Estimates, from a fitted model

# ML-estimated band gap [eV]; ML-estimated highest zone-center phonon frequency [cm⁻¹]; ML-estimated volume per atom [Å³ per atom]; ML-estimated hardness [GPa]
orthorhombic EuK2P2S6 (Pna2_1, orthorhombic), 2.3 560 25.7 1.63
BeGeAg2Se4, 2.0 480 22.6 2.66
NaSiSbS4, 2.5 530 24.1 1.17
Nb2CuPSe10, 1.1 440 24.8 2.24
Ga1.3Sb0.7Te0.3, 0.71 250 27.7 3.54
WNb3Na6BrO13, 3.8 900 14.36 3.57
Fe1.4Au0.6O3, 1.6 700 11.04 8.2
Al0.1Ga0.9As0.2P0.8, 2.2 420 20.8 8.0